Estimates, from a fitted model

Columns: ML-estimated energy gap [eV]; ML-estimated highest phonon frequency [cm^-1]; ML-estimated volume modulus [GPa]
Cs4Ge(PbI4)3: 1.5, 153, 13.1
SiB0.1Te3Sb0.9: 0.69, 537, 29.1
LiCr2Cl5: 2.6, 377, 26.1
In0.1Ga0.97As0.03P0.9: 2.1, 385, 82
Ti0.98Cr0.02S2: 0.73, 373, 45.0
GaNb3.97V0.03S8: 0.10, 459, 94
KCaAs: 1.3, 220, 28.7
BaTlSF: 2.7, 278, 34.6
Sn0.1Ge0.9S: 1.5, 336, 34.1
Mg0.84Fe0.16SiO3: 4.4, 1051, 143
Ce1.75Y0.25O3: 2.8, 509, 122
Cs4Cu3Bi9Se17: 0.45, 190, 34.1
Ba3In2Ga4Se10: 2.2, 289, 31.0
K4Ta2O11: 4.4, 891, 35.3
In8Te10.36S4.64: 1.2, 285, 27.7
K2Hg3(SnTe4)2: 1.0, 202, 17.2
RbTaGeO5: 4.2, 986, 85
CeS0.6Se0.4F: 2.1, 338, 90
Na2In2GeS0.24Se5.76: 2.5, 325, 21.9
TlZrEuS4: 1.3, 360, 44.5
Sr2Mn0.05Ir0.95O4: 0.40, 712, 157
BiCd0.9Sr0.1PO: 0.9, 573, 50
Fe0.5Ga0.5I4B: 2.5, 626, 14.0
K2Tl3AgTe6: 0.70, 161, 21.7
Bi2S2.85Hf0.15: 1.1, 296, 40.2
Zn0.78Hg0.22Se: 1.5, 229, 60
Rb0.99V0.01Sb: 0.70, 184, 14.4
CdSiAg2S4: 2.7, 533, 61
SmPtSb: 0.20, 158, 114
Li0.99Ag0.01HSeO4: 4.5, 1752, 30.1
NiC2(ON)2: 3.4, 2447, 37.9
CsSr2MoN6 [Fm-3m]: 2.3, 1421, 48.9